Properties predicted by machine learning for possibly hypothetical materials (not calculations)

ML-r2SCAN and r2SCAN+rVV10 run on Cd3In3AsP2Se3 (R3m, rhombohedral) finished: ε_s = 11.8
an ML model of a dielectric-dependent hybrid + spin-orbit coupling run on BaTiO3/YSc0.5In0.5O3 on NdGaO3(001) (remark: this method failed a lab check) finished: conduction band offset E_c(second layer) − E_c(first layer) = 3.06 eV
ML-r2SCAN+rVV10 run on melt-quenched amorphous Bi-Zn-O (cation ratio Bi:Zn = 51:49) (remark: a learned potential made the glass) finished: formation energy E_f = -1.36 eV/atom
ML-DFT (r2SCAN) run on KCuZrSe3 (potassium copper zirconium selenide) (Cmcm, orthorhombic), pair of Zr_K and K_Zr antisite defects, charge: 0 finished: formation energy of a pair of neighbouring anti-site defects = 2.60 eV
ML-DFT (r2SCAN) run on CaLi3Si6 (calcium lithium silicide) (Pnma, orthorhombic) finished: ΔH_f = -0.22 eV/atom
ML-hybrid DFT (HSE06) run on AlGa3P4 (P-43m), Sn on Ga's site (remark: further charges may be stable) finished: ε(0/1−) − E_v = 2.28 eV
ML-r2SCAN with HSE06 band edges run on Mg6TiO8 (magnesium titanium oxide) (Fm-3m, cubic), Cd_{Mg} (remark: further charges may be stable) finished: ε(0/1−) − E_v = 5.33 eV
ML-r2SCAN+U on a learned potential's paths run on AlVSe2O8 (P2_1/c, monoclinic), Al vacancy hopping, ion charge: 2, path: the easiest finished: diffusion barrier = 2.08 eV
ML-r2SCAN+rVV10 run on (101) MgSbTe2Pt2 surface (Immm, orthorhombic) finished: work function Φ = 4.69 eV
ML-HSE06 + spin-orbit coupling run on InAs1−xPx (x = 0.25)/AlSb interface on InAs(001) (remark: this method failed a lab check) finished: conduction band offset E_c(second layer) − E_c(first layer) = 1.25 eV
ML-r2SCAN with HSE06's shift run on melt-quenched amorphous La-Ti-Al-O (cation ratio La:Ti:Al = 38:32:30) (remark: a learned potential made the glass; this method failed a lab check) finished: estimated optical band gap E_g from the Tauc plot = 4.65 eV
ML-DFT (r2SCAN) run on ScTa/amorphous HfO2 interface (remark: a learned potential made the glass; this method failed a lab check) finished: Φ_m,eff = 3.38 eV
ML-DFT (r2SCAN) run on YZr3N4 (Cmmm), neutral N vacancy, N-rich finished: formation enthalpy = 3.77 eV
ML-DFT (r2SCAN) run on largely disordered Cr3Ca/amorphous SiO2 interface (remark: a learned potential made the glass) finished: unrelaxed W_sep = 3.27 J m-2
ML-hybrid DFT (HSE06) run on Zn4O(AsO4)2 (P2_1/c, monoclinic), Ga_{O} (remark: further charges may be stable) finished: ε(1+/0) − E_v = 3.14 eV
ML-HSE06 + spin-orbit coupling run on Si1−xGex (x = 0.875)/Si1−xSnx (x = 0.0625) interface on Si0.25Ge0.75(001) (remark: this method failed a lab check) finished: conduction band offset E_c(second layer) − E_c(first layer) = -0.62 eV